Surrogate-model predictions

{"compound": "Pnnm CrB4(101) on P63/mmc PtSn(10-10)", "method": "ML-estimated r2SCAN+rVV10", "work of separation [J/m²]": 1.87}
{"compound": "Fm-3m Co2MnSi(110) on P31c Si3N4(10-10)", "method": "ML-estimated r2SCAN+rVV10", "remark": "this method failed a lab check: work of separation", "work of separation [J/m²]": 2.21}
{"compound": "hexagonal ZrNi3 (10-10)/β-Mo2N (100)", "method": "ML-estimated r2SCAN+rVV10", "work of separation [J/m²]": 3.89}
{"compound": "cubic BaSnO3 (100)/orthorhombic PtGeSe (100)", "method": "ML-estimated r2SCAN+rVV10", "work of separation [J/m²]": 1.83}
{"compound": "hcp Os (0001)/orthorhombic CsCuO (100)", "method": "ML-estimated r2SCAN+rVV10", "remark": "this method failed a lab check: work of separation", "work of separation [J/m²]": 1.31}
{"compound": "orthorhombic Nb5B6 (010)/tetragonal Nb3B2 (100)", "method": "ML-estimated r2SCAN+rVV10", "work of separation [J/m²]": 5.65}
{"compound": "tetragonal CrO2 (100)/hexagonal TaB2 (10-11)", "method": "ML-estimated r2SCAN+rVV10", "work of separation [J/m²]": 2.16}
{"compound": "cubic ThN (100)/β-Mo2N (001)", "method": "ML-estimated r2SCAN+rVV10", "work of separation [J/m²]": 2.4}
{"compound": "hexagonal Hf2S (0001)/AlB2-type YSi2 (11-20)", "method": "ML-estimated r2SCAN+rVV10", "work of separation [J/m²]": 3.19}
{"compound": "cubic TbHg (110)/cubic Ge (100)", "method": "ML-estimated r2SCAN+rVV10", "remark": "this method failed a lab check: work of separation", "work of separation [J/m²]": 2.06}
{"compound": "monoclinic Pt6Si5 (001)/hexagonal Ti2GaC (10-10)", "method": "ML-estimated r2SCAN+rVV10", "work of separation [J/m²]": 2.33}
{"compound": "cubic NaBr (110)/cubic BAs (110)", "method": "ML-estimated r2SCAN+rVV10", "work of separation [J/m²]": 0.27}